{"compound": "amorphous Sb33Hf47S20", "method": "ML-r2SCAN+rVV10", "remark": "a learned potential made the glass", "elastic modulus (E) [GPa]": 75}
{"compound": "Zr2Ga/Si (110) interface, with segregated Pd", "method": "ML-r2SCAN with HSE06 band edges", "remark": "this method failed a lab check", "Φ_Bn [eV]": 0.43}
{"compound": "Hf2NbCr", "space_group": "Cmcm", "system": "(041) surface", "method": "ML-DFT-r2SCAN", "electron work function [eV]": 3.70}
{"compound": "CoTi7Cl12(21-31) surface", "space_group": "R-3, no. 148", "system": "from the bulk band edges", "method": "ML-DFT-r2SCAN", "ionization potential (IP) [eV]": 4.18}
{"compound": "Ba4Be7Al4HgTe10O8", "space_group": "P21/c, no. 14", "method": "ML-DFT-r2SCAN", "shear modulus μ [GPa]": 26.2}
{"compound": "cubic C (100)/cubic PbS (100) interface", "method": "ML-r2SCAN+rVV10 with HSE06 band edges", "valence band offset ΔE_v (positive if lower in the substrate) [eV]": -1.12}
{"compound": "β-Ga2O3/β-Al0.75In0.5Ga0.75O3 on β-Al0.25In0.25Ga1.5O3(010)", "method": "an ML model of a dielectric-dependent hybrid + spin-orbit coupling", "remark": "this method failed a lab check", "conduction band offset ΔE_c (positive if lower in the first layer) [eV]": 0.02}
{"compound": "B", "space_group": "Im-3m", "system": "dilute Ga solute", "method": "ML-DFT-r2SCAN", "solution enthalpy referenced to the pure solute element [eV]": 2.09}
{"compound": "NaBa4KO4(CO3)2", "space_group": "I-42m, no. 121", "method": "ML-DFT-r2SCAN", "remark": "without LO-TO splitting", "top zone-centre optical mode [1/cm]": 1457}
{"compound": "hexagonal MoTe2 (0001)/orthorhombic P (010) interface", "method": "ML-r2SCAN+rVV10", "remark": "this method failed a lab check", "work of separation (WoS) [J/m²]": 0.34}
{"compound": "Nb2TeO8", "space_group": "P-1, no. 2", "system": "300 K", "method": "ML-DFT-r2SCAN", "phonon thermal conductivity of the isotopically pure crystal [W/m-K]": 11.2}
{"compound": "hcp Tl (0001)/monoclinic SrAl4O7 (100) interface", "method": "ML-r2SCAN+rVV10", "remark": "this method failed a lab check", "work of separation (WoS) [J/m²]": 0.51}